Estimates from a network trained on simulations for materials that may not exist (not first-principles results):

| Compound | Space group | Functional | C_abs/V of a small sphere in water (400–700 nm) [μm²/μm³] |
|---|---|---|---|
| Ca2PdAu3Zn4 | P-4m2 | ML-r2SCAN meta-GGA | 26.0 |
| Ca3Ni2Zn4 | C2/m | ML-r2SCAN meta-GGA | 24.0 |
| YMg5Pd6 | P2/m | ML-r2SCAN meta-GGA | 28.2 |
| Sc3NbRu4 | P4/mmm | ML-r2SCAN meta-GGA | 10.4 |
| Ba2AuZn6 | P-3m1 | ML-r2SCAN meta-GGA | 21.0 |
| Zr3Ta9Be12Ga4B4 | P1 | ML-r2SCAN meta-GGA | 13.7 |
| AlLa2Si6 | P-1 | ML-r2SCAN meta-GGA | 12.9 |
| Hf6AlIn2 | P-62m | ML-r2SCAN meta-GGA | 16.6 |
| Au3Ag2Ga | P4/mmm | ML-r2SCAN meta-GGA | 20.4 |
| Sr2Ag17 | Im-3 | ML-r2SCAN meta-GGA | 39.1 |
| Ca4ZnFe3O12 | Im-3m | ML-r²SCAN+U | 17.3 |
| HfCaGe | Pnma | ML-r2SCAN meta-GGA | 14.9 |
| ScZr5Ir6 | C2/m | ML-r2SCAN meta-GGA | 12.7 |
| ErBe9B3Pd8 | I4/mmm | ML-r2SCAN meta-GGA | 20.2 |
| HfTaSe4 | C2/m | ML-r²SCAN+rVV10 | 19.1 |
| Ca2Pd7Ga12 | P-6 | ML-r2SCAN meta-GGA | 16.3 |
| Al4In2Si3C | Iba2 | ML-r2SCAN meta-GGA | 7.80 |
| Ni2As | P-62m | ML-r2SCAN meta-GGA | 17.1 |
| Pt2ZnGa | I4/mmm | ML-r2SCAN meta-GGA | 19.7 |
| Pm3DyV3Pd5 | Cmmm | ML-r2SCAN meta-GGA | 16.6 |
| NiZn5Al4 | P4/mmm | ML-r2SCAN meta-GGA | 7.92 |
| BaY6Se8 | Fm-3m | ML-r²SCAN+rVV10 | 7.56 |
| Mg3W5Sn3 | P-62m | ML-r2SCAN meta-GGA | 9.4 |
| BaSc3Si2 | C2/m | ML-r2SCAN meta-GGA | 16.6 |